# ML estimates for real and hypothetical materials

A Si-site vacancy (V(Si)) in monoclinic CaHgSi2O6 in C2/c, #15 was studied in ML-DFT-HSE06 (remark: further charges may be stable), where its (0/-1) charge transition level above the VBM equals 1.83 eV.
Within ML-DFT-HSE06, Mg substituting for Nd (Mg(Nd)) in orthorhombic NdLuF6 in Pmc21, #26 (remark: further charges may be stable; 4f levels left out) is found to have a (0/-1) charge transition level above the VBM of 1.49 eV.
N on S's site in MoSeS in P63mc was studied in ML-r2SCAN+rVV10 with HSE06 band edges (remark: further charges may be stable), where its (0/-1) charge transition level above the VBM equals 0.23 eV.
Antisite Pb on the Se sublattice (Pb(Se)) in cubic lead selenide in Fm-3m, #225 was studied in ML-r2SCAN+rVV10 with HSE06 band edges (remark: further charges may be stable), where its (0/-1) charge transition level above the VBM equals 0.43 eV.
A S-site vacancy (V(S)) in cubic Be26GeS27 in F-43m, #216 was studied in ML-DFT-HSE06 (remark: further charges may be stable), where its (0/-1) charge transition level above the VBM equals 1.96 eV.
Within ML-DFT-HSE06, Mg substituting for Ho (Mg(Ho)) in orthorhombic CsHoZnTe3 in Cmcm, #63 (remark: further charges may be stable; 4f levels left out) is found to have a (0/-1) charge transition level above the VBM of 0.19 eV.
Ag substituting for S (Ag(S)) in cubic Mg4P6N12S in I-43m, #217 was studied in ML-DD-RSH-CAM (remark: further charges may be stable), where its (0/-1) charge transition level above the VBM equals 4.48 eV.
Antisite Ba on the O sublattice (Ba(O)) in hexagonal Ba4Ta2O9 in P-62m, #189 was studied in ML-DFT-HSE06 (remark: further charges may be stable), where its (0/-1) charge transition level above the VBM equals 4.47 eV.